Surrogate-model predictions

## film of P₂O₅ (100) on Ba₂HfS₄ (001)
ML-estimated r²SCAN+rVV10 results
work of separation: 0.34 J m⁻²

## P63/mmc Zr(10-11) on Fm-3m Au(100)
ML-estimated r²SCAN+rVV10 results
work of separation: 3.94 J m⁻²

## film of LaMg (100) on orthorhombic BaTiO₃ (010)
ML-estimated r²SCAN+rVV10 results
remark: this method failed a lab check: work of separation
work of separation: 1.8 J m⁻²

## film of PdSi (101) on Ag₂BaSnSe₄ (010)
ML-estimated r²SCAN+rVV10 results
remark: this method failed a lab check: work of separation
work of separation: 1.09 J m⁻²

## Fd-3m HfMo2(111) on Fm-3m KCl(100)
ML-estimated r²SCAN+rVV10 results
remark: this method failed a lab check: work of separation
work of separation: 0.72 J m⁻²

## R-3 ZnGeO3(0001) on P-3c1 Mg4Nb2O9(0001)
ML-estimated r²SCAN+rVV10 results
work of separation: 2.01 J m⁻²

## Ibam Ti6Ge5(010) on Cmcm ZrSi(010)
ML-estimated r²SCAN+rVV10 results
work of separation: 2.65 J m⁻²

## film of WC (10-10) on Ge (100)
ML-estimated r²SCAN+rVV10 results
remark: this method failed a lab check: work of separation
work of separation: 2.96 J m⁻²

## film of AuSn₄ (010) on Mg₂NF (001)
ML-estimated r²SCAN+rVV10 results
remark: this method failed a lab check: work of separation
work of separation: 0.73 J m⁻²

## film of Bi₂Ru₂O₇ (111) on hexagonal Co (0001)
ML-estimated r²SCAN+rVV10 results
work of separation: 2.44 J m⁻²

## film of Pd (100) on LiPd (0001)
ML-estimated r²SCAN+rVV10 results
work of separation: 3.42 J m⁻²

## film of MgPSe₃ (0001) on Ba₃P₂O₈ (0001)
ML-estimated r²SCAN+rVV10 results
work of separation: 0.26 J m⁻²

## Pm-3m MgAu(111) on Pnma NiGe(101)
ML-estimated r²SCAN+rVV10 results
work of separation: 2.06 J m⁻²

## film of Nb₃Te (111) on WB (001)
ML-estimated r²SCAN+rVV10 results
work of separation: 3.75 J m⁻²

## Pnnm PtGe2(110) on P-3m1 PtS2(0001)
ML-estimated r²SCAN+rVV10 results
remark: this method failed a lab check: work of separation
work of separation: 0.43 J m⁻²

## I4/mcm TlInSe2(100) on I4/mmm Sr4P2O(110)
ML-estimated r²SCAN+rVV10 results
work of separation: 0.46 J m⁻²

## C2/c Cu6Sn5(001) on Im-3m Li(110)
ML-estimated r²SCAN+rVV10 results
work of separation: 1.92 J m⁻²

## film of YH₂ (111) on RuSb₂ (110)
ML-estimated r²SCAN+rVV10 results
remark: this method failed a lab check: work of separation
work of separation: 1.42 J m⁻²

## OsB₂ (110)–Al (111) interface
ML-estimated r²SCAN+rVV10 results
remark: this method has passed no lab check, and failed one on pairs that react
work of separation: 2.73 J m⁻²

## film of Bi (0001) on PtTe₂ (0001)
ML-estimated r²SCAN+rVV10 results
work of separation: 0.4 J m⁻²

## film of Ho (0001) on Ni₂Si (001)
ML-estimated r²SCAN+rVV10 results
work of separation: 3.89 J m⁻²

## film of CuAl (10-1) on AlTi₄N₃ (0001)
ML-estimated r²SCAN+rVV10 results
work of separation: 3.95 J m⁻²

## film of ScTaO₄ (010) on AlO₂H (100)
ML-estimated r²SCAN+rVV10 results
work of separation: 0.56 J m⁻²

## Pm-3m Ti3InN(100) on Cmcm NiB(010)
ML-estimated r²SCAN+rVV10 results
work of separation: 4.36 J m⁻²

## film of Sb₂Te₃ (0001) on Lu₂Sn₂O₇ (110)
ML-estimated r²SCAN+rVV10 results
work of separation: 0.36 J m⁻²

## film of Nb₄N₅ (100) on ThRh₃ (100)
ML-estimated r²SCAN+rVV10 results
work of separation: 3.48 J m⁻²

## film of Ta₆S (10-1) on LiTl (110)
ML-estimated r²SCAN+rVV10 results
work of separation: 1.81 J m⁻²

## film of YB₂ (10-10) on tetragonal YSi₂ (001)
ML-estimated r²SCAN+rVV10 results
work of separation: 3.45 J m⁻²

## film of AuZn (110) on Nb₂₁S₈ (110)
ML-estimated r²SCAN+rVV10 results
work of separation: 3.57 J m⁻²

## film of Bi (0001) on Sc₂C (0001)
ML-estimated r²SCAN+rVV10 results
work of separation: 1.45 J m⁻²

## film of Ca₂ZnN₂ (001) on Sr₂TiO₄ (001)
ML-estimated r²SCAN+rVV10 results
work of separation: 0.66 J m⁻²

## film of RuB₂ (100) on HoTl (110)
ML-estimated r²SCAN+rVV10 results
work of separation: 2.87 J m⁻²